{"compound": "K4AuBrCl2", "space_group": "Cm, No. 8", "method": "ML-r2SCAN+rVV10", "m_h* [m0]": 3.21}
{"compound": "Ba5AgP3", "space_group": "P6_3/mcm, No. 193", "method": "ML-HSE06 with spin-orbit coupling where it matters, averaged at 300 K, over all directions", "avg. m_h* at the HSE06 level [m0]": 0.38}
{"compound": "Cs7KZn8Cu4Cl32", "space_group": "P1, No. 1", "method": "ML-r2SCAN+rVV10", "m_h* [m0]": 11.9}
{"compound": "VOF3", "space_group": "Pm, No. 6", "method": "ML-r2SCAN+rVV10", "m_h* [m0]": 8.3}
{"compound": "Ba5Yb8Zn4O21", "space_group": "I4/m, No. 87", "method": "ML-r²SCAN", "m_h* [m0]": 5.0}
{"compound": "Ge30H32N2O2S2P2", "space_group": "P-1, No. 2", "method": "ML-r2SCAN+rVV10", "m_h* [m0]": 2.08}
{"compound": "TaP4Te6Cl5", "space_group": "P-1, No. 2", "method": "ML-r2SCAN+rVV10", "m_h* [m0]": 2.01}
{"compound": "Sr2SnSbP", "space_group": "P2_1/m, No. 11", "method": "ML-r2SCAN+rVV10", "m_h* [m0]": 0.55}
{"compound": "Ag2CaPb2Cl8", "space_group": "C2/m, No. 12", "method": "ML-HSE06 with spin-orbit coupling where it matters, averaged at 300 K, over all directions", "avg. m_h* at the HSE06 level [m0]": 2.48}
{"compound": "Fr2PbF6", "space_group": "P-3m1, No. 164", "method": "ML-r²SCAN", "m_h* [m0]": 15.5}
{"compound": "Na2BiSbSe4", "space_group": "P2/m, No. 10", "method": "ML-r²SCAN", "m_h* [m0]": 0.77}
{"compound": "C12H13Cl3Br4O", "space_group": "P21", "method": "ML-r2SCAN+rVV10", "m_h* [m0]": 9.5}